Estimates for ideal, clean interfaces

1. P63mc CdSe(10-10) on P-3m1 MgAl2C2(10-11): ML-r2SCAN+rVV10 interface separation energy 0.67 J m-2
2. stannite-type Cu2CdSnTe4(001)/tetragonal Sr2TiO4(001) interface: ML-r2SCAN+rVV10 interface separation energy 0.53 J m-2
3. orthorhombic CoGe2(110)/AlB2-type YbSi2(10-11) interface: ML-r2SCAN+rVV10 interface separation energy 2.44 J m-2
4. hexagonal Ta2AlC(0001)/tetragonal Hf3Ge(100) interface: ML-r2SCAN+rVV10 interface separation energy 4.3 J m-2
5. TiSi2(010) (Cmcm)/tetragonal Ir3Si(101) interface: ML-r2SCAN+rVV10 interface separation energy 4.92 J m-2
6. rock-salt ThGe(100)/tetragonal Ta3B2(111) interface: ML-r2SCAN+rVV10 interface separation energy 3.17 J m-2
7. P63mc GaN(10-10) on I41/amd TaBO4(110): ML-r2SCAN+rVV10 interface separation energy 1.19 J m-2
8. I41md TaAs(001) on R-3m Ba2PCl(0001): ML-r2SCAN+rVV10 (remark: this method failed a lab check: work of separation) interface separation energy 0.9 J m-2